# Neural-network predictions for known or invented materials (not calculations)

SrCaO2 (P3121), for T = 300 K / ML-r²SCAN / isochoric volumetric heat capacity 2.03 MJ/(m³ K)
Al4GaSi (Ia-3d) / ML-r²SCAN / estimated band gap in the presence of spin-orbit coupling 0.00 eV
Mn3FeAg4F24 (Pmmm) / ML-r²SCAN / optical absorption per unit volume of a small spherical particle in water between 400 and 700 nm 12.3 μm²/μm³
NbF5 (C2/m) / ML-r2SCAN+rVV10 / density of states effective mass of holes 20.8 m₀
Li2Be2O3 (C2/c) / ML-r²SCAN / elastic tensor component C13 59 GPa
La14Ta7Mn22Zn2Fe (P21/m) / ML-r²SCAN / interband contribution to ε2 at 2 eV 23.2
La4YGe (P4/mmm) / ML-r²SCAN / average interband contribution to Im(ε) in the 800–2500 nm range 46.8
TlTiSe3 (Pnma) / ML-r2SCAN+U / interband contribution to ε2 at 1 eV 9.5
amorphous 47.6ZrO2·19Y2O3·33.3SiO2 / ML-r2SCAN with HSE06's shift (remark: a learned potential made the glass; this method failed a lab check) / refractive index at 633 nm 1.941
CeGa2 (P6/mmm) / ML-r²SCAN / interband contribution to ε2 at 0.5 eV 22.9
Ca2Pd6Ge (C2/m) / ML-r²SCAN / elastic tensor component C11 159 GPa
La10Bi4O3 (Pm) / ML-r2SCAN+rVV10 / SOC-corrected formation energy -1.69 eV atom⁻¹
Ti6Nb2Al (C2/m) / ML-r²SCAN / reflectance at 450 nm 53.9 %
SrNi4Sb2Se2O14 (Cc) / ML-r2SCAN+U / vib. free energy (50 K) 66.1 meV/atom
Ca6B4PtWS4O28 (C2/m) / ML-r2SCAN+rVV10 / elastic tensor component C66 38.0 GPa
Zr4MnCu3 (P-3) / ML-r²SCAN / mean-field ordering temperature 668 K
LaYCu10 (Pmmm) / ML-r²SCAN / E 107 GPa
Y2ScTa4GaN2 (P1) / ML-r²SCAN / negative of the ratio of the real to the imaginary part of the permittivity at 633 nm 0.03
Sr2HoInO5 (P1) / ML-r2SCAN with spin–orbit coupling / SOC-induced conduction-band spin splitting 0.0 meV
Mg4Mn4NiAu7 (I41/amd) / ML-r²SCAN / magnetic moment per atom 0.281 μ_B/atom
La3RuPd (P-1) / ML-r²SCAN / daylight transmittance of a 10 nm film 22.4 %
BaSrLa2Co (P4/mmm) / ML-r²SCAN / elastic tensor component C44 14.8 GPa
Cr2Os2O11 (R-3m) / ML-r2SCAN+U / energy change from FM to the most stable non-FM ordering -112 meV per magnetic atom
Ba6La4Tl2Te3O22 (P-1), for T = 300 K / ML-r²SCAN / isochoric volumetric heat capacity 2.08 MJ/(m³ K)